Calculated results with some random noise added

| Crystal | Symmetry | Case | Theory | Remark | Result |
|---|---|---|---|---|---|
| baddeleyite-type HfO2 | - | Sc at a Hf site beside Lu at a Hf site | approximate HSE06 | the host may rearrange around Lu_Hf–Sc_Hf(+1); the host may rearrange around Sc_Hf(+1) | binding energy (positive if they attract) (Lu_Hf(0) + Sc_Hf(+1) → Lu_Hf–Sc_Hf(+1)) 0.85 eV |
| 4H-SiC | - | complex of the As-on-Si substitution and the P_Si substitutional defect at nearest-neighbour separation | approximate HSE06 | - | fixed-charge binding energy for As_Si(+1) + P_Si(+1) → As_Si–P_Si(+2) -0.3 eV |
| alpha-Al2O3 | - | single H interstitial immediately neighbouring the Si-on-Al substitution | approximate HSE06 | Si_Al–H_i(-2) has rearranged away from the named sites | binding energy of the pair in charge state -2 1.54 eV |
| silicon | - | Na at an interstitial site in the first coordination shell of the Au_Si substitutional defect | approximate HSE06 | - | neutral complex dissociation energy 1.12 eV |
| alpha-quartz SiO2 | P3221 | complex of F at a site normally held by O and C occupying one Si site at nearest-neighbour separation | approximate HSE06 | - | binding energy (positive if they attract) (C_Si(0) + F_O(+1) → C_Si–F_O(+1)) 1.97 eV |